Approximate values from a learned model.

With ML-r2SCAN, we obtain for a (010) slab of monoclinic CaV$_4$O$_8$ (space group Cm, monoclinic) an E$_{vac}$ − E$_F$ of 4.45 eV. With ML-r2SCAN, we obtain for tetragonal Sc$_2$CoCuBe$_4$ (space group P4/mmm, tetragonal) a compression modulus of 109 GPa.